Machine-learning estimates, not calculations

Q: What does ML-predicted r2SCAN+rVV10 give for a cubic CsCl(100)/sulvanite-type Cu3TaTe4(100) stack?
A: The W_sep is 0.5 J m⁻².

Q: What does ML-predicted r2SCAN+rVV10 give for a monoclinic TaSb2(20-1)/trigonal BaMg2As2(10-11) stack (remark: this method failed a lab check: work of separation)?
A: The W_sep is 0.7 J m⁻².

Task: estimate the ML-predicted r2SCAN+rVV10 result for a hexagonal MoN(11-20)/L21 Co2FeSi(110) stack.
Answer: W_sep 3.8 J m⁻²

Task: estimate the ML-predicted r2SCAN+rVV10 result for a hcp Os(10-11)/cubic CoAl(110) stack.
Answer: W_sep 5.1 J m⁻²

Q: What does ML-predicted r2SCAN+rVV10 give for the Zr(0001)/CaTiO3(001) interface (remark: this method failed a lab check: a work of adhesion's change between two substrates)?
A: The W_sep is 2.4 J m⁻².

Q: What does ML-predicted r2SCAN+rVV10 give for a cubic InP(100)/tetragonal ZnSiAs2(101) stack?
A: The W_sep is 1.1 J m⁻².

Task: estimate the ML-predicted r2SCAN+rVV10 result for a MAX-phase V2GaC(0001)/tetragonal CuBSe2(110) stack (remark: this method failed a lab check: work of separation).
Answer: W_sep 2.8 J m⁻²

Q: What does ML-predicted r2SCAN+rVV10 give for a hexagonal SrCuAs(10-10)/orthorhombic Rh2S3(100) stack?
A: The W_sep is 1.4 J m⁻².

Q: What does ML-predicted r2SCAN+rVV10 give for a tetragonal Hf2Si(101)/tetragonal Ir3Si(001) stack?
A: The W_sep is 5.4 J m⁻².

Q: What does ML-predicted r2SCAN+rVV10 give for a cubic Ir(100)/orthorhombic CoGe2(111) stack?
A: The W_sep is 4.5 J m⁻².

Q: What does ML-predicted r2SCAN+rVV10 give for a hexagonal Zr3Al3C5(0001)/β′-TaRu(110) stack?
A: The W_sep is 3.5 J m⁻².

Task: estimate the ML-predicted r2SCAN+rVV10 result for a cubic Nb3Pt(111)/cubic ScS(100) stack.
Answer: W_sep 2.3 J m⁻²

Q: What does ML-predicted r2SCAN+rVV10 give for Pm-3m CsCl(110) on Pnma Sb2Se3(100)?
A: The W_sep is 0.2 J m⁻².

Q: What does ML-predicted r2SCAN+rVV10 give for a tetragonal SrNb4O6(001)/trigonal MgBe2N2(10-11) stack (remark: this method failed a lab check: work of separation)?
A: The W_sep is 1.1 J m⁻².

Q: What does ML-predicted r2SCAN+rVV10 give for a L12 ThRh3(110)/monoclinic Ba3As14(010) stack (remark: this method failed a lab check: work of separation)?
A: The W_sep is 3 J m⁻².

Task: estimate the ML-predicted r2SCAN+rVV10 result for Pm-3m UO3(100) on I4/m Ga2Te5(121).
Answer: W_sep 0.6 J m⁻²

Task: estimate the ML-predicted r2SCAN+rVV10 result for a fluorite-type PtIn2(111)/cubic LiZn(111) stack.
Answer: W_sep 2 J m⁻²

Q: What does ML-predicted r2SCAN+rVV10 give for P4/mmm TaRu(111) on Pnma La2TiO5(001) (remark: this method failed a lab check: work of separation)?
A: The W_sep is 2.7 J m⁻².

Task: estimate the ML-predicted r2SCAN+rVV10 result for P-3m1 Sb2Te(0001) on Fm-3m SnTe(100) (remark: this method failed a lab check: work of separation).
Answer: W_sep 0.4 J m⁻²

Task: estimate the ML-predicted r2SCAN+rVV10 result for a C49 ZrSi2(010)/hcp Os(10-11) stack.
Answer: W_sep 5.7 J m⁻²

Task: estimate the ML-predicted r2SCAN+rVV10 result for P-3m1 BaMg2P2(10-11) on P63/mmc LaSeF(10-10).
Answer: W_sep 0.6 J m⁻²

Task: estimate the ML-predicted r2SCAN+rVV10 result for a cubic RuSi(100)/P-AuBr(001) stack.
Answer: W_sep 0.7 J m⁻²

Q: What does ML-predicted r2SCAN+rVV10 give for a tetragonal WSi2(110)/cubic ScAl3(111) stack?
A: The W_sep is 3 J m⁻².

Task: estimate the ML-predicted r2SCAN+rVV10 result for a cubic ZnS(110)/β-Ba2TiO4(10-1) stack.
Answer: W_sep 0.9 J m⁻²

Task: estimate the ML-predicted r2SCAN+rVV10 result for a tetragonal BaCu2O2(100)/rhombohedral MnTiO3(01-12) stack.
Answer: W_sep 1.5 J m⁻²

Task: estimate the ML-predicted r2SCAN+rVV10 result for P42/mnm Ti2N(110) on P42/mnm SnO2(110) (remark: this method failed a lab check: work of separation).
Answer: W_sep 4 J m⁻²

Task: estimate the ML-predicted r2SCAN+rVV10 result for a C40 NbGe2(10-10)/tetragonal Ti5Se4(100) stack.
Answer: W_sep 1.5 J m⁻²

Q: What does ML-predicted r2SCAN+rVV10 give for an antiperovskite K3OI(100)/rhombohedral MnTiO3(10-14) stack?
A: The W_sep is 1.2 J m⁻².

Task: estimate the ML-predicted r2SCAN+rVV10 result for the Pb(001)/4H-type SiC(11−20) interface (remark: this method failed its lab check).
Answer: W_sep 1.3 J m⁻²

Task: estimate the ML-predicted r2SCAN+rVV10 result for an antifluorite Rh2P(111)/rhombohedral PdCoO2(01-12) stack.
Answer: W_sep 1.9 J m⁻²

Task: estimate the ML-predicted r2SCAN+rVV10 result for a cubic Ge(111)/trigonal AgScSe2(10-10) stack.
Answer: W_sep 1.5 J m⁻²

Task: estimate the ML-predicted r2SCAN+rVV10 result for a face-centered cubic Ni(100)/tetragonal Sn(100) stack.
Answer: W_sep 3.1 J m⁻²